Values estimated by a neural network for known or invented materials.

Q: What does ML-DFT-r2SCAN give for Y6SnGe2Se3 (space group C2/m, #12)?
A: The spectral extent of optical hyperbolicity is 0.000 eV.

Task: estimate the ML-DFT-r2SCAN result for Sc3In4 (space group P2, #3).
Answer: spectral extent of optical hyperbolicity 0.000 eV

Task: estimate the ML-DFT-r2SCAN result for Ba2Pd4Sn3Sb (space group P1, #1).
Answer: spectral extent of optical hyperbolicity 0.000 eV

Task: estimate the ML-DFT-r2SCAN result for Zr6VTe2 (space group P-62m).
Answer: spectral extent of optical hyperbolicity 0.000 eV

Task: estimate the ML-DFT-r2SCAN result for B2Cu3Ga4Bi (space group P-4m2, #115).
Answer: spectral extent of optical hyperbolicity 0.000 eV

Task: estimate the ML-DFT-r2SCAN result for Y3Zr12In5Sn4Rh (space group Cmce).
Answer: spectral extent of optical hyperbolicity 0.000 eV

Q: What does ML-r2SCAN+rVV10 give for Ti8Bi3Te10Pt2Se (space group Cm)?
A: The spectral extent of optical hyperbolicity is 0.000 eV.

Q: What does ML-DFT-r2SCAN give for Ba3Al9Ag4Au2 (space group I4/mmm, #139)?
A: The spectral extent of optical hyperbolicity is 0.000 eV.